# Values estimated by a neural network (not calculations)

| Formula | Symmetry | Case | Method | Result |
|---|---|---|---|---|
| Mg3RuTe6 | C2/m | (201) surface | ML-DFT-r2SCAN | ionization energy 4.99 eV |
| Hf$_{42}$TaGa$_{14}$Ni$_7$ | P1, No. 1 | - | ML-DFT-r2SCAN | plasma frequency 1.62 eV |